ML-r²SCAN+rVV10 gives orthorhombic CrB (010) on top of rhombohedral As (0001) (remark: this method failed a lab check) a work of separation of 2.63 J m⁻². ML-r²SCAN+rVV10 predicts that Fm-3m CsF(100) on Cmcm ZrTe5(010) (remark: this method failed a lab check) has a work of separation of 0.18 J m⁻². ML-r²SCAN+rVV10 predicts that Fm-3m GeTe(110) on R-3m PdCoO2(01-12) (remark: this method failed a lab check) has a work of separation of 1.15 J m⁻². ML-r²SCAN+rVV10 predicts that cubic BAs (110) on top of orthorhombic FeSe2 (101) (remark: this method failed a lab check) has a work of separation of 1.00 J m⁻². ML-r²SCAN+rVV10 predicts that fcc Al (110) on top of rhombohedral KNdTe2 (10-11), fit 2 (remark: this method failed a lab check) has a work of separation of 0.47 J m⁻². ML-r²SCAN+rVV10 gives cubic KZnF3 (110) on top of hexagonal BeO (10-10) (remark: this method failed a lab check) a work of separation of 1.05 J m⁻². ML-r²SCAN+rVV10 predicts that P213 RuSi(110) on Pnma Mg2SiO4(100) (remark: this method failed a lab check) has a work of separation of 1.09 J m⁻². ML-r²SCAN+rVV10 gives I-43m Pd16S7(110) on P63/mmc MoSe2(0001) (remark: this method failed a lab check) a work of separation of 0.95 J m⁻². ML-r²SCAN+rVV10 gives cubic Ge (110) on top of orthorhombic MoO3 (100) (remark: this method failed a lab check) a work of separation of 0.82 J m⁻². ML-r²SCAN+rVV10 predicts that Fm-3m Co2FeGa(110) on P63mc InN(11-20) (remark: this method failed a lab check) has a work of separation of 2.32 J m⁻². ML-r²SCAN+rVV10 gives P-3m1 Ta2C(10-10) on I4/mmm CaO2(001) (remark: this method failed a lab check) a work of separation of 6.96 J m⁻². ML-r²SCAN+rVV10 gives cubic PbS (100) on top of cubic PbTiO3 (100) (remark: this method failed a lab check) a work of separation of 0.93 J m⁻². ML-r²SCAN+rVV10 predicts that cubic CdSe (110) on top of orthorhombic InGaN2 (010) [wurtzite (10-10)] (remark: this method failed a lab check) has a work of separation of 1.11 J m⁻². ML-r²SCAN+rVV10 gives hexagonal YGa2 (10-11) on top of β-TeO3 (11-20) (remark: this method failed a lab check) a work of separation of 4.95 J m⁻². ML-r²SCAN+rVV10 predicts that zinc-blende BeTe (111)A on top of tetragonal CaMoO4 (112) (remark: this method failed a lab check) has a work of separation of 1.13 J m⁻². ML-r²SCAN+rVV10 predicts that rhombohedral SrZrN2 (10-14) on top of zircon-type HfSiO4 (101) (remark: this method failed a lab check) has a work of separation of 1.84 J m⁻². ML-r²SCAN+rVV10 gives monoclinic Ba2Bi2O5 (011) on top of cubic ZnS (110) (remark: this method failed a lab check) a work of separation of 0.65 J m⁻². ML-r²SCAN+rVV10 gives fcc Pd (110) on top of cubic MgSe (100) (remark: this method failed a lab check) a work of separation of 1.72 J m⁻². ML-r²SCAN+rVV10 predicts that Fm-3m Au(100) on I4/mmm Cs2HgO2(001) (remark: this method failed a lab check) has a work of separation of 0.41 J m⁻². ML-r²SCAN+rVV10 predicts that layered LiNbO2 (0001) on top of cubic CaS (100) (remark: this method failed a lab check) has a work of separation of 0.66 J m⁻². ML-r²SCAN+rVV10 predicts that hexagonal CuS (0001) on top of tetragonal TiS2 (101) (remark: this method failed a lab check) has a work of separation of 0.89 J m⁻². ML-r²SCAN+rVV10 predicts that Pm-3m TiIr3(110) on R-3m KYS2(10-14) (remark: this method failed a lab check) has a work of separation of 1.90 J m⁻². ML-r²SCAN+rVV10 predicts that β′-TaRu (101) on top of cubic ZnS (110) (remark: this method failed a lab check) has a work of separation of 2.05 J m⁻². ML-r²SCAN+rVV10 predicts that fcc Pt (100) on top of delafossite CuCrO2 (1-102) (remark: this method failed a lab check) has a work of separation of 1.89 J m⁻².